Calculated results with some random noise added

compound & space group & system & method & result \\
\hline
monoclinic ZrO2 & - & V_O vacancy beside Ta at a Zr site & approximate HSE06 & pair binding energy (Ta_Zr(0) + v_O(-1) + 2 e⁻ → Ta_Zr–v_O(-3)) 0.74 eV \\
sapphire (Al2O3) & - & first-neighbour pair formed by a vacant O site and substitutional Y on the Al site & approximate HSE06 & binding energy (positive if they attract) (Y_Al(0) + v_O(-2) → Y_Al–v_O(-2)) 1.68 eV \\
wurtzite AlN & - & B on Al's site next to O on N's site & approximate HSE06 & 0/-1 ionization level above the VBM 4.81 eV \\
diamond cubic Si & Fd-3m & Se_Si-Sn_Si pair & approximate HSE06 & location of ε(+2/+1) above the valence band edge 0.55 eV \\